LiTlS in P4/nmm by ML-r2SCAN+rVV10 → mean lattice thermal conductivity with one isotope of each element at 300 K by the Boltzmann equation in r2SCAN 1.09 W/(m K)
In(101)/SnO2(100) by ML-r2SCAN+rVV10 with HSE06 band edges → electron barrier -0.67 eV
NaTaO3/AgTa0.5Nb0.5O3 on LaScO3(001) by an ML model of a dielectric-dependent hybrid + SOC (remark: this method failed a lab check) → electron barrier from the first layer into the second -0.57 eV
Be5Ge2Si3N10 in Pna21, (110) surface by ML-r2SCAN → ionization energy 5.75 eV
orthorhombic Bi2SiO5(100) with a cubic GaAs(111)A overlayer by ML-r2SCAN+rVV10 with HSE06 band edges → valence offset (film less substrate) 2.62 eV
melt-quenched amorphous 55Nb2O5·45Sc2O3 by ML-r2SCAN (remark: a learned potential made the glass) → static dielectric constant 23.1
C6S3N6 in P21/c by ML-r2SCAN+rVV10 → bulk modulus 10.3 GPa
PdSn4 in contact with AlP(001) by ML-r2SCAN → interface energy 0.81 J/m²